Estimates for ideal, clean interfaces

Imma BaAg2(112) on I4/mmm WSi2(101) by ML-estimated r2SCAN+rVV10 -> W_sep 2.07 J/m²
Fm-3m PbS(100) on Pn-3m Ag2O(100) by ML-estimated r2SCAN+rVV10 -> W_sep 1.32 J/m²
P63/mmc Ti2AlC (0001)/P-3m1 Ta2C (0001) by ML-estimated r2SCAN+rVV10 -> W_sep 5.56 J/m²
Fm-3m Ir (110)/P-4m2 AlInAs2 (112) [zincblende (110)] by ML-estimated r2SCAN+rVV10 (remark: this method failed a lab check: work of separation) -> W_sep 3.18 J/m²